Ru₈Co₂O₂₁ in #12, neutral Co vacancy, Co-rich by ML-r²SCAN -> ΔEf 3.14 eV
U₃SrBa₂Br₃ in #40, neutral Br vacancy, Br-rich by ML-r2SCAN+rVV10 -> ΔEf 3.92 eV
CdNi₂Gd in #51, neutral Gd vacancy, Gd-rich by ML-r²SCAN -> ΔEf 3.02 eV
FeNdO₃ in #167, neutral Nd vacancy, Nd-rich by ML-r2SCAN+U -> ΔEf 11.74 eV
Mg₃TeO₆ in #146, neutral O vacancy, O-rich by ML-r2SCAN+rVV10 -> ΔEf 3.86 eV
Mo₄Nb₆K₅C₅S₁₀ in #47, neutral K vacancy, K-rich by ML-r²SCAN -> ΔEf 1.30 eV
BeZnMgO₃ in #36, neutral O vacancy, O-rich by ML-r²SCAN -> ΔEf 5.32 eV
V₃CZn in #63, neutral C vacancy, C-rich by ML-r²SCAN -> ΔEf 2.90 eV
BeSiN2 in Pca21, neutral N vacancy, N-rich by ML-r²SCAN -> ΔEf 6.22 eV
Ba2Mg12Zn3Pd3 in P21/m, neutral Ba vacancy, Ba-rich by ML-r²SCAN -> ΔEf 2.34 eV
Ce2O2Te in I4/mmm, neutral O vacancy, O-rich by ML-HSE -> ΔEf 6.37 eV
Al₅Rh₆Zr in #65, neutral Rh vacancy, Rh-rich by ML-r²SCAN -> ΔEf 2.03 eV